Estimated by a model fitted to DFT

ML-HSE06 gives Zr substituting for Hf paired with an extra, interstitial Ni atom in monoclinic HfO2 [P21/c] (remark: shallow levels aren't counted) a location of ε(+2/+1) above the valence band edge of 2.24 eV. estimated HSE06 gives substitutional F on the Ge sublattice next to an extra, interstitial H atom in diamond-cubic Ge (remark: shallow levels aren't counted) an energy of the +2/0 transition above the valence band top of 0.3 eV. surrogate HSE06 predicts that a complex of a single Na atom replacing Si and one O atom in place of a host N atom at nearest-neighbour separation in Si2N2O [Cmc21] (remark: shallow levels aren't counted) has a thermodynamic charge transition level (+1/0) from the valence band of 0.63 eV. ML-estimated HSE06 predicts that the Be_i defect and one W atom in place of a host Al atom side by side in rhombohedral LaAlO3 [R-3c] (remark: shallow levels aren't counted) has a thermodynamic charge transition level (+2/+1) from the valence band of 4.24 eV. ML-predicted HSE06 predicts that the nearest-neighbour configuration of the Cl_O substitutional defect and a vacancy on the O sublattice in wurtzite BeO (remark: shallow levels aren't counted) has a location of ε(+3/+1) above the valence band edge of 3.43 eV. ML-HSE06 predicts that Cr at an interstitial site and the Lu_Zr substitutional defect side by side in HfZrO4 [Pc] (an ordered alloy) (remark: shallow levels aren't counted) has a transition level above valence band (+1/0) of 3.07 eV. surrogate HSE06 gives an empty Ga lattice site adjacent to a vacancy left by a missing Ga atom in wurtzite GaN (remark: shallow levels aren't counted) a location of ε(+2/+1) above the valence band edge of 0.35 eV. ML-predicted HSE06 gives the first-neighbour pair formed by La substituting for Si and the Zr-on-Si substitution in β-Si3N4 [P63/m] (remark: shallow levels aren't counted) an energy of the -1/-2 transition above the valence band top of 4.82 eV.